Output of a DFT surrogate for real and hypothetical materials (not simulated directly)

monoclinic Na3Li3Sc4O9 (P2_1/m), (11-2) slab by ML-r2SCAN -> γ_surf 0.91 J m-2
rhombohedral Mn12Sn5 (R32), (10-10) slab by ML-RPBE -> nitrogen adsorption energy calculated with the RPBE functional -1.33 eV
Fm-3m TiC(100) on R-3 MgPSe3(0001) by ML-r2SCAN+rVV10 with HSE06 band edges (remark: this method failed a lab check) -> n-type Schottky barrier 0.81 eV
P6422 TaSi2(10-11) on Pnnm CaBr2(010) by ML-r2SCAN+rVV10 with HSE06 band edges (remark: this method failed a lab check) -> n-type Schottky barrier 2.73 eV